1. Ca2RhCd3Si4 (P-4m2): ML-DFT (r2SCAN) luminous transmittance T_lum for a 10 nm thin film 31 %
2. SrMn₃ (Pmmn): ML-DFT (r2SCAN) luminous transmittance T_lum for a 10 nm thin film 36 %
3. CaSrCu₂Si₄ (Amm2): ML-DFT (r2SCAN) luminous transmittance T_lum for a 10 nm thin film 34 %
4. HfNi9Sb2 (P4/mmm): ML-DFT (r2SCAN) luminous transmittance T_lum for a 10 nm thin film 24 %
5. CaIr2SnSb (R3): ML-DFT (r2SCAN) luminous transmittance T_lum for a 10 nm thin film 30 %
6. NbMnCrRu (P4mm): ML-DFT (r2SCAN) luminous transmittance T_lum for a 10 nm thin film 14 %
7. IrPtAl₂ (Pmc2₁): ML-DFT (r2SCAN) luminous transmittance T_lum for a 10 nm thin film 28 %
8. Y₇C₂Bi₃ (Cmmm): ML-DFT (r2SCAN) luminous transmittance T_lum for a 10 nm thin film 40 %
9. W5Co (R-3): ML-DFT (r2SCAN) luminous transmittance T_lum for a 10 nm thin film 15 %
10. Rh₄GePSe₂ (I4/mmm): ML-DFT (r2SCAN) luminous transmittance T_lum for a 10 nm thin film 20 %
11. Ca₅Ru₃Zn₂ (I2₁3): ML-DFT (r2SCAN) luminous transmittance T_lum for a 10 nm thin film 28 %
12. Cu3C2P (P63/mmc): ML-DFT (r2SCAN) luminous transmittance T_lum for a 10 nm thin film 44 %
13. LaZr₂Ta₂Ru (Pmma): ML-DFT (r2SCAN) luminous transmittance T_lum for a 10 nm thin film 19 %
14. CaTiNi (P4/nmm): ML-DFT (r2SCAN) luminous transmittance T_lum for a 10 nm thin film 33 %
15. Ti5Ni4Ir (P4/mmm): ML-DFT (r2SCAN) luminous transmittance T_lum for a 10 nm thin film 31 %
16. Y₃Ag₂Si₄ (C2/m): ML-DFT (r2SCAN) luminous transmittance T_lum for a 10 nm thin film 28 %
17. SrCo₂AsGa₄ (R3̄m): ML-DFT (r2SCAN) luminous transmittance T_lum for a 10 nm thin film 31 %
18. BeZr₂Pt₄Zn (R3̄m): ML-DFT (r2SCAN) luminous transmittance T_lum for a 10 nm thin film 38 %
19. Ti₃Ir₄Al (P4/mmm): ML-DFT (r2SCAN) luminous transmittance T_lum for a 10 nm thin film 16 %
20. Fe₅ZnCo₂ (I4/mmm): ML-DFT (r2SCAN) luminous transmittance T_lum for a 10 nm thin film 23 %
21. EuErS₃ (I4̄3m): ML-DFT (r2SCAN) luminous transmittance T_lum for a 10 nm thin film 87 %
22. PtGa4Zn5 (P4/mmm): ML-DFT (r2SCAN) luminous transmittance T_lum for a 10 nm thin film 15 %
23. Ca₅Zn₂₁Ga₂₅Cu₁₄ (C2/m): ML-DFT (r2SCAN) luminous transmittance T_lum for a 10 nm thin film 15 %
24. Ti₉Nb₂₇N₁₆O₈ (P4/mmm): ML-DFT (r2SCAN) luminous transmittance T_lum for a 10 nm thin film 23 %
25. Ir3PdGa4 (P4/mmm): ML-DFT (r2SCAN) luminous transmittance T_lum for a 10 nm thin film 33 %
26. TeFeB (P6̄2m): ML-DFT (r2SCAN) luminous transmittance T_lum for a 10 nm thin film 28 %
27. In₄GaAg₄SnRu₂ (I4̄m2): ML-DFT (r2SCAN) luminous transmittance T_lum for a 10 nm thin film 24 %
28. ordered Ga₁.₅In₄.₅Pd (Immm): ML-DFT (r2SCAN) luminous transmittance T_lum for a 10 nm thin film 14 %
29. Zr₄Ni₃Rh (R3̄m): ML-DFT (r2SCAN) luminous transmittance T_lum for a 10 nm thin film 34 %
30. Y₅Ga (P6̄2m): ML-DFT (r2SCAN) luminous transmittance T_lum for a 10 nm thin film 25 %
31. SrMgSnIn₂ (I4̄m2): ML-DFT (r2SCAN) luminous transmittance T_lum for a 10 nm thin film 17 %
32. La₅InAu₂ (Pbam): ML-DFT (r2SCAN) luminous transmittance T_lum for a 10 nm thin film 29 %